Estimates, from a fitted model

The ML-estimated band gap of CsF₁₀Sb₃ is close to 5.08 electron volts.